Output of a DFT surrogate (not first-principles results):

ML-r2SCAN+rVV10 with HSE06 band edges run on Pm-3m HoTl(110) on Pca21 HfO2(100) (remark: this method failed a lab check; 4f levels left out) finished: Schottky barrier Φ_n = 1.24 eV
ML-r2SCAN+rVV10 with HSE06 band edges run on film of cubic TbHg(111) on orthorhombic V2MoO8(010) (remark: this method failed a lab check; 4f levels left out) finished: Schottky barrier Φ_n = -0.26 eV
ML-r2SCAN+rVV10 with HSE06 band edges run on film of cubic CuS2(100) on cubic Sc2O3(100) (remark: this method failed a lab check) finished: Schottky barrier Φ_n = 2.93 eV
ML-r2SCAN+rVV10 with HSE06 band edges run on film of hexagonal Ti2AlN(0001) on CaMgOS(010) [Cmcm] (remark: this method failed a lab check) finished: Schottky barrier Φ_n = 0.73 eV
ML-r2SCAN+rVV10 with HSE06 band edges run on film of monoclinic TaAs2(20-1) on monoclinic As2S3(010) (remark: this method failed a lab check) finished: Schottky barrier Φ_n = 1.32 eV
ML-r2SCAN+rVV10 with HSE06 band edges run on film of cubic FeNi3(111) on rhombohedral Ga2O3(01-12) (remark: this method failed a lab check) finished: Schottky barrier Φ_n = 1.27 eV
ML-r2SCAN+rVV10 with HSE06 band edges run on P63/mmc Ru(10-10) on Fm-3m Rb2Te(111) (remark: this method failed a lab check) finished: Schottky barrier Φ_n = -0.03 eV
ML-r2SCAN+rVV10 with HSE06 band edges run on film of orthorhombic PtGe(011) on trigonal La2O2Se(01-11) (remark: this method failed a lab check) finished: Schottky barrier Φ_n = 1.51 eV
ML-r2SCAN+rVV10 with HSE06 band edges run on Fm-3m Cu(100) on P-3m1 SnSe2(0001) (remark: this method failed a lab check) finished: Schottky barrier Φ_n = 0.18 eV
ML-r2SCAN+rVV10 with HSE06 band edges run on film of cubic ErAs(100) on cubic InAs(111)A (remark: this method failed a lab check; 4f levels left out) finished: Schottky barrier Φ_n = 0.01 eV
ML-r2SCAN+rVV10 with HSE06 band edges run on film of tetragonal CoPt(100) on tetragonal InGaSb2(001) [zincblende (100)] (remark: this method failed a lab check) finished: Schottky barrier Φ_n = 0.09 eV
ML-r2SCAN+rVV10 with HSE06 band edges run on P4/mmm FePt(001) on Fm-3m CaO(100) (remark: this method failed a lab check) finished: Schottky barrier Φ_n = 1.98 eV